Estimated by a model fitted to DFT

Q: What does estimated r²SCAN+rVV10 give for P63/mmc Zn(0001) on Pm-3m MgAg(110)?
A: The W_sep is 1.64 J/m^2.

Q: What does estimated r²SCAN+rVV10 give for Cu3Au(111) on TiSi(001) (FeB structure) (remark: this method has passed no lab check, and failed one on pairs that react)?
A: The W_sep is 2.83 J/m^2.

Q: What does estimated r²SCAN+rVV10 give for P6_3/mmc Ti3Al (10-10)/Fm-3m Au (100)?
A: The W_sep is 3.91 J/m^2.

Q: What does estimated r²SCAN+rVV10 give for Cmcm Pd3S(001) on P63/mmc Ru(10-10)?
A: The W_sep is 3.43 J/m^2.

Q: What does estimated r²SCAN+rVV10 give for Ce(111) on SiC(110) (zinc blende structure) (remark: this method failed its lab check)?
A: The W_sep is 3.27 J/m^2.

Q: What does estimated r²SCAN+rVV10 give for P2_1/m ZrS3 (001)/I4_1/a SrMoO4 (001)?
A: The W_sep is 0.26 J/m^2.

Task: estimate the estimated r²SCAN+rVV10 result for P-3m1 PdTe2 (0001)/Pm-3m TmAu (100).
Answer: W_sep 2.55 J/m^2

Q: What does estimated r²SCAN+rVV10 give for Pm-3n W (110)/R-3c Fe2O3 (01-12) (remark: this method failed a lab check: work of separation)?
A: The W_sep is 2.77 J/m^2.